Surrogate-model predictions for known or invented materials (not first-principles results)

We ran ML-DFT-r2SCAN on Pt3Ag/Al2O3, with 4.5 interfacial O atoms per nm² (remark: a learned potential made the glass) and found that its work per unit area to separate the interface without relaxation is 1.89 J/m².

When largely disordered TiAl/HfSiO4 is calculated with ML-DFT-r2SCAN (remark: a learned potential made the glass), the work per unit area to separate the interface without relaxation is 2.24 J/m².

When Zn3Ir/ZrO2 is calculated with ML-DFT-r2SCAN (remark: a learned potential made the glass), the work per unit area to separate the interface without relaxation is 1.22 J/m².

When CuSi/Al2O3 is calculated with ML-DFT-r2SCAN (remark: a learned potential made the glass), the work per unit area to separate the interface without relaxation is 1.20 J/m².

When GaLu/Al2O3 is calculated with ML-DFT-r2SCAN (remark: a learned potential made the glass), the work per unit area to separate the interface without relaxation is 2.82 J/m².

When Mo/HfSiO4 is calculated with ML-DFT-r2SCAN (remark: a learned potential made the glass), the work per unit area to separate the interface without relaxation is 1.69 J/m².

When Co3Fe/ZrO2, with 7 interfacial O atoms per nm² is calculated with ML-DFT-r2SCAN (remark: a learned potential made the glass), the work per unit area to separate the interface without relaxation is 2.69 J/m².

We ran ML-DFT-r2SCAN on Ti3Sn/ZrO2, with 7 interfacial O atoms per nm² (remark: a learned potential made the glass) and found that its work per unit area to separate the interface without relaxation is 3.41 J/m².

When Mg3Au/ZrO2, with 7 interfacial O atoms per nm² is calculated with ML-DFT-r2SCAN (remark: a learned potential made the glass), the work per unit area to separate the interface without relaxation is 3.65 J/m².

We ran ML-DFT-r2SCAN on Ti3Cd/HfSiO4 (remark: a learned potential made the glass) and found that its work per unit area to separate the interface without relaxation is 1.67 J/m².

We ran ML-DFT-r2SCAN on Au3La on amorphous HfO2 with 4.5 O/nm² between them (remark: a learned potential made the glass) and found that its work per unit area to separate the interface without relaxation is 3.47 J/m².

We ran ML-DFT-r2SCAN on AgNb/HfSiO4 (remark: a learned potential made the glass) and found that its work per unit area to separate the interface without relaxation is 0.46 J/m².

We ran ML-DFT-r2SCAN on crystalline CdNb/ZrO2 (remark: a learned potential made the glass) and found that its work per unit area to separate the interface without relaxation is 2.19 J/m².

We ran ML-DFT-r2SCAN on Ca3Hf/SiO2 (remark: a learned potential made the glass) and found that its work per unit area to separate the interface without relaxation is 3.18 J/m².

We ran ML-DFT-r2SCAN on Nb3Be on amorphous HfO2 (remark: a learned potential made the glass) and found that its work per unit area to separate the interface without relaxation is 3.10 J/m².

We ran ML-DFT-r2SCAN on crystalline Nb3TiV4/ZrO2, with 7 interfacial O atoms per nm² (remark: a learned potential made the glass) and found that its work per unit area to separate the interface without relaxation is 2.99 J/m².

We ran ML-DFT-r2SCAN on Sr3Si on amorphous Al2O3 (remark: a learned potential made the glass) and found that its work per unit area to separate the interface without relaxation is 2.48 J/m².

When Ti3Pd/HfO2 is calculated with ML-DFT-r2SCAN (remark: a learned potential made the glass), the work per unit area to separate the interface without relaxation is 3.66 J/m².

When crystalline Ti3NbC4/HfSiO4, with 7 interfacial O atoms per nm² is calculated with ML-DFT-r2SCAN (remark: a learned potential made the glass), the work per unit area to separate the interface without relaxation is 1.60 J/m².

We ran ML-DFT-r2SCAN on Mo3Y/SiO2 (remark: a learned potential made the glass) and found that its work per unit area to separate the interface without relaxation is 2.40 J/m².

When crystalline Ni3Al/SiO2 is calculated with ML-DFT-r2SCAN (remark: a learned potential made the glass), the work per unit area to separate the interface without relaxation is 0.70 J/m².

When AuCa/Al2O3, with 7 interfacial O atoms per nm² is calculated with ML-DFT-r2SCAN (remark: a learned potential made the glass), the work per unit area to separate the interface without relaxation is 2.64 J/m².

We ran ML-DFT-r2SCAN on Pt3W/HfO2 (remark: a learned potential made the glass) and found that its work per unit area to separate the interface without relaxation is 1.84 J/m².

When Re/SiO2 is calculated with ML-DFT-r2SCAN (remark: a learned potential made the glass), the work per unit area to separate the interface without relaxation is 1.35 J/m².